compound, space group, theory, electronic permittivity
neodymium gold arsenide (Nd3Au3As4), I-43d, ML-HSE06, 19.0